Machine-learning estimates for real and hypothetical materials (not first-principles results)

Calculations on Mg₂GaNbN₄ (P-6) with ML-r²SCAN yield an estimated energy gap of 2.14 eV.
Calculations on Rb₂PaPuSe₄ (P2/m) with ML-r2SCAN+rVV10 yield an estimated energy gap of 0.00 eV.
With ML-optB88-vdW, we obtain for Ba₅In (C2/m) an estimated energy gap of 0.00 eV.
With ML-r2SCAN+rVV10, we obtain for Zr₂Se₅ (P2₁/m) an estimated energy gap of 0.61 eV.
Calculations on Sc6Zn3Cd3Sn6P16 (Pm) with ML-r2SCAN+rVV10 yield an estimated energy gap of 0.00 eV.
Calculations on Zr₂Sn₇O₁₅ (P4₂/mmc) with ML-r2SCAN+rVV10 yield an estimated energy gap of 1.97 eV.
With ML-r2SCAN+rVV10, we obtain for tetragonal NaBH₄ (P4₂/nmc) an estimated energy gap of 6.80 eV.
With ML-r²SCAN, we obtain for CuScSnTeSe₂ (Cmcm) an estimated energy gap of 0.57 eV.